Estimated by a model fitted to DFT

wurtzite GaN in P63mc, single Sr atom replacing Ga and Li substituting for Ga side by side; ML-HSE06 (remark: shallow levels aren't counted); (-2/-3) level measured from the valence band maximum 2.2 eV
baddeleyite-type HfO2, single Mn atom replacing Hf in the first coordination shell of one Cr atom in an interstitial position; ML-estimated HSE06 (remark: shallow levels aren't counted); position of the +2/+1 level above the VBM 1.9 eV
monoclinic ZrO2 in P21/c, In_Zr substitutional defect paired with Sr at a site normally held by Zr at nearest-neighbour distance; estimated HSE06 (remark: shallow levels aren't counted); thermodynamic charge transition level (-1/-3) from the valence band 1.75 eV
corundum (Al2O3), Nb-on-Al substitution as a nearest neighbour of S at a site normally held by O; estimated HSE06 (remark: shallow levels aren't counted); +2/+1 level, VBM-referenced 3.79 eV